Au2Ru2Se13 (P-1, No. 2) was studied in ML-r2SCAN and r2SCAN+rVV10, where its static ε_r equals 15.
Cs2K4Al3H3F12 (P1) was studied in ML-r²SCAN, where its effective mass of holes equals 13 mₑ.
Mo5NbNaN5 (I-42m, No. 121) was studied in ML-r²SCAN, where its estimated E_gap equals 0.0 eV.
Sb2Te3 monolayer/Ag(100) was studied in ML-r2SCAN+rVV10 with HSE06 band edges (remark: this method failed a lab check), where its electron injection barrier equals -0.3 eV.
SeS (P3121, No. 152) was studied in ML-r²SCAN, where its shear modulus equals 7 GPa.
Within ML-r2SCAN+rVV10 with HSE06 band edges, an orthorhombic Y3Ge5(001)/monoclinic Y2SiO5(20-1) stack (remark: this method failed a lab check) is found to have an electron injection barrier of 2.2 eV.
Within ML-r2SCAN+rVV10, Ru2BaSb2(213) surface (I4/mmm, No. 139) is found to have a work function of 3.6 eV.
Within ML-r2SCAN with HSE06 band edges, Ni on Mg's site in MgSeO4 (Cmcm) (remark: further charges may be stable) is found to have a (+/0) thermodynamic transition level above the valence band edge of 1.2 eV.
Ca2Si3S (R-3m, No. 166) was studied in ML-r²SCAN, where its incompressibility equals 69 GPa.
Within ML-r²SCAN, RuIrSnCu2Ga2 (P-6, No. 174) is found to have a formation energy from the elements of -0.2 eV per atom.
Within ML-r²SCAN, the TiPt8/GaP(110) contact is found to have an interface energy of 0.1 J m⁻².
Within ML-r²SCAN, BiIn4S8 (Cm) is found to have an average linear thermal expansivity at room temperature of 12 ×10⁻⁶ K⁻¹.
WMgY2O6(110) surface (Fm-3m, No. 225) was studied in ML-r²SCAN, where its γ_surf equals 1.2 J m⁻².
Within ML-r2SCAN with hybrid band edges, Al0.5Hf0.5O1.5N0.17 on top of Si3Ge (remark: a learned potential made the glass; this method failed a lab check) is found to have a conduction band offset (barrier for electrons) of 1.7 eV.
Within ML-PBEsol, AlDy3O (Pm-3m, No. 221) is found to have a room-temperature resistivity of 28 uOhm cm.
Fe4NiAgF15 (P21/m, No. 11) was studied in ML-r2SCAN+U and HSE06, where its clamped-ion dielectric permittivity ε(∞) equals 2.6.
Al3Au3Co2 (P4/mmm, No. 123) was studied in ML-r²SCAN, where its shear modulus equals 50 GPa.
Within ML-r²SCAN, Ta4Ti10SiHg2B16 (R-3m, No. 166) (remark: without LO-TO splitting) is found to have a highest-frequency Γ mode without LO–TO splitting of 793 cm-1.
Within ML-HSE06, Cl6H6N4NiS2 (P212121, No. 19) is found to have an estimated E_gap of 3.8 eV.
antiperovskite SnCa3N(100) surface was studied in ML-BEEF-vdW, on RPBE's structures, where its BEEF-vdW hydrogen adsorption energy E_ads equals -0.8 eV.
Within ML-r2SCAN+U, NiCoCaNaGeO6 (P-1, No. 2) is found to have an incompressibility of 120 GPa.
Within ML-HSE06, PtBaF6 (R-3m, No. 166) is found to have a clamped-ion dielectric permittivity ε(∞) of 2.6.
Na3InP2O8 (C2/m, No. 12) was studied in ML-r2SCAN+U, where its estimated E_gap equals 4.3 eV.
InxAl1−xAs (x = 0.1875)/ZnS, pseudomorphic on GaAs(110) was studied in ML-HSE06 with spin–orbit coupling (remark: this method failed a lab check), where its valence band offset of the first layer with respect to the second layer equals 1.2 eV.
Within ML-r²SCAN, amorphous As37Ti34Al29 oxide (remark: a learned potential made the glass) is found to have an energy of formation per atom of -2.6 eV per atom.
Within ML-HSE06, CrZnTe2 (I-42d, No. 122) is found to have an estimated E_gap of 0.0 eV.
Within ML-r2SCAN+rVV10, RbLaIn4I8 (I-4) is found to have an electron effective mass of 4 mₑ.
Within ML-r²SCAN, K2LiMnBi2 (Ibam) is found to have a formation energy from the elements of -0.5 eV per atom.
amorphous SiO2/HfO2 with a mixed-oxide dipole layer (50% Dy, 50% Y, 10.9×10¹⁴ cations/cm²) was studied in ML-r²SCAN (remark: a learned potential made the glass; this method failed a lab check; the HfO2 is largely crystalline), where its gate threshold voltage shift equals -0.39 V.
The neutral V(Te) defect in In2AuTe (R-3m, No. 166) (Te-rich) was studied in ML-r²SCAN, where its defect formation enthalpy ΔH_f equals 1.4 eV.
Within ML-r²SCAN, OsSi3Ni4 (I4/mmm) is found to have a formation energy from the elements of -0.3 eV per atom.
Within ML-HSE06, Na2Mg3I8 (R-3m) is found to have a static ε_r of 8.